* Y4Mg3In14Pb3N24 (Cm): ML-G0W0 with spin-orbit coupling estimated band gap 0.97 eV
* orthorhombic GeAsSe(001)/triclinic HfZrO4(101) [baddeleyite (-101)] interface: ML-r²SCAN+rVV10 with HSE06 band edges valence offset (film less substrate) 1.11 eV
* Hf2MnGeRh3 (Pmm2): ML-r²SCAN plasma frequency 2.97 eV
* amorphous Fe0.79Ta0.08Si0.13: ML-r²SCAN (remark: a learned potential made the glass; the modulus is about 15% above a fully relaxed glass's) Young's modulus 155 GPa
* Rb3InSb2 (Ibam), (001) surface plane, from the bulk band edges: ML-r²SCAN ionization potential 2.41 eV
* Cd2CoWO6 (P21/c), (010) surface plane, from the bulk band edges: ML-r²SCAN+U ionization potential 6.41 eV
* AlAsSb (Sb fraction 0.4375)/CdSe heterojunction on InAs0.6875P0.3125(001): ML-HSE06+SOC (remark: this method failed a lab check) electron barrier from the first layer into the second -0.97 eV
* α-Mg2GeO4, Bi replacing Mg (Bi_Mg): an ML model of the study of a defect (r²SCAN, against HSE06's band edges, with one trapped carrier's self-interaction removed) (remark: further charges may be stable) defect's formation energy in mid-gap, under the growth that favours it 0.77 eV